| crystal | symmetry | case | method | result |
|---|---|---|---|---|
| rhombohedral In4Co2IrCu | R-3m | - | ML-r²SCAN | spin polarization of the current 47 % |
| tetragonal K2Y3ZrTi8S22 | I-4 | - | ML-r²SCAN | volumetric mass density 3.07 g cm⁻³ |
| orthorhombic BaYbCdAs2 | Cmc2_1 | - | ML-r2SCAN+rVV10 | largest principal plasma frequency 0.83 eV |
| monoclinic Sr2LaO3 | C2/m | - | ML-r2SCAN+U | lowest of the three principal unscreened plasma energies 3.52 eV |
| LiCl(100) [Fm-3m] on SnF3(100) [Fm-3m] | - | - | ML-r2SCAN+rVV10 | shortest interatomic distance across the interface 1.89 Å |
| Rb2MnTeO6 | P-31c | - | ML-r2SCAN+U shifted to the HSE06 gap | theoretical maximum power conversion efficiency of a 0.5 μm thick solar cell from direct absorption 0.0 % |
| monoclinic KWBr6 | C2/c | - | ML-r2SCAN+U+rVV10 | constant-volume specific heat capacity at 298 K 0.274 J/g·K |
| orthorhombic Ga5Bi6 | Immm | - | ML-r2SCAN+rVV10 | largest principal plasma frequency 6.49 eV |
| P63/m Ti3Se4(10-10) on Fm-3m SrS(100) | - | - | ML-r2SCAN+rVV10 | shortest interatomic distance across the interface 2.41 Å |
| tetragonal Hf5PtN4 | I4/m | - | ML-r²SCAN | mean acoustic wave velocity 3.36 km s⁻¹ |
| tetragonal Mn12Ge4N3 | P4/m | - | ML-r²SCAN | cohesive energy Ec 3.92 eV per atom |
| monoclinic NiMnGa4Se8 | C2 | temp. 300 K | ML-r2SCAN+rVV10 | thermal diffusivity due to phonons 3.06 mm²/s |